Rough figures, taken from calculations and perturbed at random.

[approximate dielectric-dependent hybrid+SOC] The hole barrier from the first layer into the second for PbZr0.75Ti0.25O3/KTaO3 on Sr0.5Pb0.5HfO3(001) is 0.95 eV.
Based on approximate PBE0, the transition level above valence band (0/-1) for the Al–Mg complex (AlZr–MgZr) in monoclinic zirconium(IV) oxide (P21/c, monoclinic) (remark: the host may rearrange around Al_Zr–Mg_Zr(0); the host may rearrange around Al_Zr–Mg_Zr(-1)) is estimated at 1.23 eV.
For vacancy-mediated Y diffusion on the Hf sublattice in hafnium(IV) oxide (P21/c, monoclinic, monoclinic, 5- charge state) (remark: The guest and the vacancy have formal charges of one sign, so they may repel, and be kept together only by the definition), approximate DFT (r2SCAN) gives the upper bound on the migration barrier (in all three dimensions) as about 4.03 eV.
The entry for the MoSeTe/PdSe2 vdW heterojunction records the approximate r²SCAN+rVV10 with HSE06 band edges electron barrier from the lower sheet into the upper as 0.22 eV.
If approximate r²SCAN+rVV10 with HSE06 band edges is used for Pm-3m BaSnO3(110) on P213 ZrOS(110), the resulting conduction offset (film less substrate) is about -2.44 eV.
The metastable transition level above valence band (-1/-2) for the N–H complex (N_O–H_i) in alpha-aluminum(III) oxide (R-3c, rhombohedral), according to approximate hybrid DFT (HSE06), is 5.50 eV.
According to approximate hybrid DFT (HSE06), the transition level below conduction band (-1/-2) for the Cl–vacancy complex (ClS–VMo) in 2H-moly disulfide equals about 0.6 eV.
The approximate r²SCAN+rVV10 with HSE06 band edges prediction for the electron barrier from the lower sheet into the upper of HfS2 on CdPSe3 is about -0.5 eV.
The approximate hybrid DFT (HSE06) transition level above valence band (+1/0) for Mn on Ga's site in wurtzite GaN (P63mc) is about 0.6 eV.
As for ScBO3(10-11) (R-3c) covered by TbMg(111) (Pm-3m) (remark: this method failed a lab check: work of separation), the work of separation with approximate r²SCAN+rVV10 comes out at 1.48 J/m².
Checked the approximate r²SCAN with hybrid band edges hole barrier for Be0.5Lu0.5O0.76N0.33/Si (remark: a learned potential made the glass; this method failed its lab check) and got 1.89 eV.
